{"formula": "junction between NaSbO3 and SrHfO3 grown on PbTiO3(001)", "xc": "an ML model of a dielectric-dependent hybrid+SOC", "remark": "this method failed a lab check", "valence band lineup (NaSbO3 measured from SrHfO3) [eV]": -0.4}
{"formula": "junction between Ba0.5Ca0.5ZrO3 and La0.5Bi0.5In0.5Y0.5O3 grown on PrScO3(001)", "xc": "an ML model of a dielectric-dependent hybrid+SOC", "remark": "this method failed a lab check", "valence band lineup (Ba0.5Ca0.5ZrO3 measured from La0.5Bi0.5In0.5Y0.5O3) [eV]": -1.3}
{"formula": "junction between β-Al0.5Ga1.5O3 and β-Al2O3 grown on β-Ga2O3(010)", "xc": "an ML model of a dielectric-dependent hybrid+SOC", "remark": "this method failed a lab check", "valence band lineup (β-Al0.5Ga1.5O3 measured from β-Al2O3) [eV]": 0.2}
{"formula": "β-Al1.5Sc0.5O3/β-AlGaO3 on β-Ga2O3(001)", "xc": "an ML model of a dielectric-dependent hybrid+SOC", "remark": "this method failed a lab check", "valence band lineup (β-Al1.5Sc0.5O3 measured from β-AlGaO3) [eV]": -0.2}
{"formula": "junction between SrSn0.5Ti0.5O3 and Ba0.5Pb0.5TiO3 grown on LSAT(001)", "xc": "an ML model of a dielectric-dependent hybrid+SOC", "remark": "this method failed a lab check", "valence band lineup (SrSn0.5Ti0.5O3 measured from Ba0.5Pb0.5TiO3) [eV]": -1.5}
{"formula": "junction between NaTa0.5Nb0.5O3 and Sr0.5Pb0.5HfO3 grown on SrTiO3(001)", "xc": "an ML model of a dielectric-dependent hybrid+SOC", "remark": "this method failed a lab check", "valence band lineup (NaTa0.5Nb0.5O3 measured from Sr0.5Pb0.5HfO3) [eV]": -1.1}
{"formula": "β-Al0.25Ga1.75O3/β-Al0.5In0.5GaO3 on β-Al1.25In0.5Ga0.25O3(−201)", "xc": "an ML model of a dielectric-dependent hybrid+SOC", "remark": "this method failed a lab check", "valence band lineup (β-Al0.25Ga1.75O3 measured from β-Al0.5In0.5GaO3) [eV]": -0.4}
{"formula": "junction between SrTiO3 and BiYO3 grown on Sr0.5Pb0.5Sn0.5Ti0.5O3(001)", "xc": "an ML model of a dielectric-dependent hybrid+SOC", "remark": "this method failed a lab check", "valence band lineup (SrTiO3 measured from BiYO3) [eV]": -0.8}